Estimated by a model fitted to DFT

α-quartz SiO2 (space group P3221), substitutional Sc on the Si site adjacent to the Sr_Si substitutional defect
functional: estimated HSE06
remark: shallow levels aren't counted
location of ε(+1/0) above the valence band edge: 1.21 eV

silicon, Pd_Si-Zn_Si pair
functional: surrogate HSE06
remark: shallow levels aren't counted
position of the 0/-1 level above the VBM: 0.93 eV

hexagonal La2O3, Se_O-Be_i pair
functional: ML-predicted HSE06
remark: shallow levels aren't counted
transition level above valence band (0/-1): 5.21 eV

monoclinic HfO2 (space group P21/c), indium on the hafnium site paired with an O_i interstitial
functional: estimated HSE06
association energy for In_Hf(0) + O_i(+2) → In_Hf–O_i(+2): 0.7 eV

C (space group Fd-3m), vanadium (V, which isn't a vacancy) on C's site next to a vacancy of C
functional: ML-HSE06
remark: shallow levels aren't counted
(0/+) level relative to the valence band maximum: 0.61 eV

rock-salt MgO, sodium atom at an interstitial site beside zirconium on the magnesium site
functional: ML-HSE06
neutral complex dissociation energy: 0.53 eV

fluorite CaF2, interstitial Co beside a vacant F site
functional: surrogate HSE06
remark: shallow levels aren't counted
+3/+2 thermodynamic level (from VBM): 3.22 eV

BeO (space group P63mc), substitutional Te on the O sublattice diffusing with a O vacancy in charge state +2, wurtzite
functional: estimated r2SCAN
migration barrier: 3.79 eV